Machine-learning estimates, not calculations

TmNiSb (110)/MgSc2S4 (110) stack / estimated r2SCAN+rVV10 / ideal work of separation 1.3 J/m2
Sn (100)/RhSi (100) stack / estimated r2SCAN+rVV10 / ideal work of separation 1.5 J/m2
HfIr3 (100)/Yb (100) stack / estimated r2SCAN+rVV10 / ideal work of separation 3.5 J/m2
hexagonal NbN (10-10)/InNbO4 (110) stack / estimated r2SCAN+rVV10 (remark: this method failed a lab check: work of separation) / ideal work of separation 1.3 J/m2